According to ML-r2SCAN+SOC, K3Ca(CO3)(PO4) (space group #11) has a SOC-induced spin-splitting parameter α (conduction band) of 0.0000 eV Å.

At the ML-DFT (r2SCAN) level, SrZnNi2Th (space group #44) shows a wavelength of the reflectance dip of 528 nm.